crystal  space group  theory  longitudinal sound velocity [km s⁻¹]
AgNaTeS3  Cc, monoclinic  ML-r2SCAN  3.21
LiY2GaO  P4/mmm  ML-r2SCAN  5.89
MnIrPtAl  F-43m  ML-r2SCAN  4.77
CaMn9Zn2  I41/amd, tetragonal  ML-r2SCAN  4.69
MgSc12RuS10  P-3m1, trigonal  ML-r²SCAN+rVV10  6.80
TiAg5Se  P4/mmm, tetragonal  ML-r2SCAN  3.83
BaCa4La3AlAs3  P4/mmm, tetragonal  ML-r2SCAN  4.25
SrBN  P42/mmc, tetragonal  ML-r2SCAN  5.99
VCoB  P-62m, hexagonal  ML-r2SCAN  8.56
RbF  Fm-3m, cubic  ML-r²SCAN+rVV10  3.59
C17H22Zn2O2  P1, triclinic  ML-r²SCAN+rVV10  3.42
Ta3Mn2Al6  Pmmn, orthorhombic  ML-r2SCAN  5.74
Y2HgTe4  Fd-3m, cubic  ML-r2SCAN  3.24
CaSnTeSe  C2/m, monoclinic  ML-r²SCAN+rVV10  3.80
Sr2CaAl9Co6  P21/m, monoclinic  ML-r2SCAN  5.59
ScTi6Fe2Ni12  P4/m, tetragonal  ML-r2SCAN  5.93
TiCo3P2  Pmc21, orthorhombic  ML-r2SCAN  7.37
La2Au3PdGa4  P-4m2  ML-r2SCAN  3.76
NaLiSeO4  P31c  ML-r2SCAN  4.70
HfTi3Ir4GeSb3  P-4m2, tetragonal  ML-r2SCAN  4.70
Sr2Cu5Zn4  Fmmm, orthorhombic  ML-r2SCAN  4.03
Sr4Pd3Cu  Pmm2  ML-r2SCAN  3.44
KHCO2  Cmcm, orthorhombic  ML-r2SCAN  4.39
Ba5Sc5O14  C2/m, monoclinic  ML-r²SCAN+U  5.86